# Predictions of a model fitted to DFT for materials that may not exist

formula  space group  case  method  remark  EA [eV]
barium pyrosulfate  #2  (001) face, from the bulk band edges  ML-r2SCAN  -  1.97
Ba2CaSO6  P21/c  (001) surface, from the bulk band edges  ML-r2SCAN  -  -0.76
NdHoB2N4  #156  (0001) face, from the bulk band edges  ML-HSE06  4f levels left out  2.58
La3Nb3Cd6P4O28  #36  (010) face, from the bulk band edges  ML-HSE06  -  3.41
Sr2YSbO6  #225  (100) face, from the bulk band edges  ML-HSE06  -  0.06
K2SO4  P42/m  (100) surface, from the bulk band edges  ML-HSE06  -  -0.73
C36H26S4  #2  (211) face, from the bulk band edges  ML-r2SCAN  -  3.82
AlPSe4  #181  (11-21) face, from the bulk band edges  ML-HSE06  -  4.07
RbGaGe4Se10  P-1  (100) surface, from the bulk band edges  ML-r²SCAN+rVV10  -  4.03
Ca3CdO4  #47  (102) face, from the bulk band edges  ML-r2SCAN  -  1.51
FrCsS  #129  (101) face, from the bulk band edges  ML-HSE06  -  0.19
Ba2PaO3N  #63  (011) face, from the bulk band edges  ML-r2SCAN  -  0.68
AgCuZnSiTe4  #82  (101) face, from the bulk band edges  ML-HSE06  -  4.25
hafnium pyrovanadate  #14  (101) face, from the bulk band edges  ML-r2SCAN  -  6.13
Rb2AgAs  #63  (001) face, from the bulk band edges  ML-HSE06  -  0.90
NaAg3TiTe4  #215  (100) face, from the bulk band edges  ML-HSE06  -  2.83
BeGa2O4  #74  (001) face, from the bulk band edges  ML-r2SCAN  -  4.49
SrMg2O3  #71  (011) face, from the bulk band edges  ML-HSE06  -  -0.65
FeHSb2O7  #14  (100) face, from the bulk band edges  ML-HSE06  -  5.86
Rb5UO6  #164  (0001) face, from the bulk band edges  ML-r²SCAN+U  -  0.73
chalcopyrite silver aluminum telluride  -  (101) face, from the bulk band edges  ML-r²SCAN+rVV10  -  3.65
Rb2ZnBr4  Pnma  (001) surface, from the bulk band edges  ML-HSE06  -  1.80
Ba2Mn2ReO8  #12  (100) face, from the bulk band edges  ML-r²SCAN+U  -  1.34
calcium tantalum oxynitride  #140  (101) face, from the bulk band edges  ML-r2SCAN  -  3.89
ScNbO4  P2/c  (11-1) surface, from the bulk band edges  ML-r2SCAN  -  3.45
Y4Ga6O15  #46  (110) face, from the bulk band edges  ML-HSE06  -  2.67
Hf5Sn7O24  #47  (001) face, from the bulk band edges  ML-r2SCAN  -  4.87
BiAuO2  P21/m  (210) surface, from the bulk band edges  ML-r²SCAN+rVV10  -  3.83
Ba2CuWO6  #148  (01-12) face, from the bulk band edges  ML-HSE06  -  2.65
Ag2Al2TeSe3  #5  (110) face, from the bulk band edges  ML-r²SCAN+rVV10  -  4.07
CdGeSbP  #9  (001) face, from the bulk band edges  ML-HSE06  -  4.06
C20H26MnI4O12Se2  #2  (010) face, from the bulk band edges  ML-r²SCAN+rVV10  -  3.12